ML estimates for real and hypothetical materials.

V₁₃Ni₂O₃₄ (P2) was studied in ML-DFT-r2SCAN, where its ω_LO,max at Γ equals 1036 cm^-1.

Nb₃Rh (Imm2) was studied in ML-DFT-r2SCAN, where its abs. cross section per particle volume (small sphere in water, 700–1350 nm) equals 2.66 μm²/μm³.

Within ML-r2SCAN shifted to the HSE06 gap, CaMg₂Al₃B₂N₇ (P2/c) is found to have a long-wavelength refractive-index anisotropy of 0.097.

Within ML-r2SCAN+rVV10 shifted to the HSE06 gap, KPtPaSe₃ (Cmcm) is found to have an optical constant n at 589 nm of 3.79.